Machine-learning estimates for materials that may not exist (not first-principles results).

Within ML-DFT (r2SCAN), rhombohedral Be<sub>4</sub>B<sub>6</sub>O<sub>12</sub>Se [R3c] is found to have an electronic dielectric permittivity ε<sub>el</sub> (r2SCAN meta-GGA) of 3.1. Within ML-HSE06, on the structure from r²SCAN+rVV10, monoclinic CaGeSe<sub>2</sub> [C2/m] is found to have a HSE06 electronic dielectric constant of 10. Within ML-DFT (r2SCAN), triclinic C<sub>15</sub>H<sub>9</sub>Br<sub>2</sub>NO<sub>3</sub> [P-1] is found to have a clamped-ion dielectric permittivity ε(∞) of 3.2. monoclinic CoSr<sub>2</sub>F<sub>9</sub> [C2/m] was studied in ML-hybrid DFT (HSE06), where its clamped-ion dielectric permittivity ε(∞) equals 2.7. Within ML-hybrid DFT (HSE06), hexagonal WFeLaCaO<sub>6</sub> [P6<sub>3</sub>/mmc] is found to have a clamped-ion dielectric permittivity ε(∞) of 5.7. monoclinic TiScYCaO<sub>6</sub> [C2/m] was studied in ML-r²SCANh, where its clamped-ion dielectric permittivity ε(∞) equals 4.3. Within ML-DFT (r2SCAN), Ba3ZrO5 [P4/ncc] is found to have an electronic dielectric permittivity ε<sub>el</sub> (r2SCAN meta-GGA) of 3.8. Within ML-hybrid DFT (HSE06), monoclinic Cr<sub>5</sub>TlSi<sub>3</sub>S<sub>11</sub> [P2<sub>1</sub>/m] is found to have a clamped-ion dielectric permittivity ε(∞) of 7.9. monoclinic lithium zinc nitride [P2<sub>1</sub>/c] was studied in ML-DFT (r2SCAN), where its electronic dielectric permittivity ε<sub>el</sub> (r2SCAN meta-GGA) equals 6.2. Ga4PbS7 [Pmn21] was studied in ML-DFT (r2SCAN), where its electronic dielectric permittivity ε<sub>el</sub> (r2SCAN meta-GGA) equals 5.6. rhombohedral Np<sub>3</sub>Rb<sub>2</sub>CsO<sub>12</sub> [R-3m] was studied in ML-hybrid DFT (HSE06), where its clamped-ion dielectric permittivity ε(∞) equals 3.5. Within ML-HSE06, on the structure from r²SCAN+U, monoclinic NiLa<sub>2</sub>CaO<sub>6</sub> [P2<sub>1</sub>/c] is found to have a HSE06 electronic dielectric constant of 5.2.